crystal  symmetry  case  functional  result
Sb  R-3m  dilute Ti solute  ML-r2SCAN+rVV10  enthalpy of solution from the pure element 0.70 eV
Pd4AgTl3  P4/mmm  -  ML-DFT-r2SCAN  G-modulus 27.3 GPa